Approximate values: calculated results with some random noise added.

Approximate r2SCAN free energy of segregation to grain boundaries for O dissolved in Co at 750 K: about -1.00 eV.
The approximate r2SCAN value of the energy relative to the main interface site (as an interstitial, in the interior of Ge) for O as an interstitial at the interface of Ge on Si(001) (1.69×10¹⁴ per cm²) (remark: a nearly equal site gives another shift) is 1.7 eV.
At the approximate dielectric-dependent hybrid with spin–orbit coupling level, the electron barrier from the first layer into the second for the Sr₀.₅Pb₀.₅TiO₃/PbHf₀.₂₅Ti₀.₇₅O₃ heterojunction on SrTiO₃(001) (remark: this method failed a lab check: barrier for electrons) is -0.26 eV.
Checked the approximate r2SCAN segregation energy (from the interior of Si) for As substituting for Ge or Si at the Si₀.₅Ge₀.₅/Si(001) heterointerface (incorporated dose: 1.69x10^14 at/cm2) (remark: the alloy is an ordered stand-in) and got about -0.01 eV.
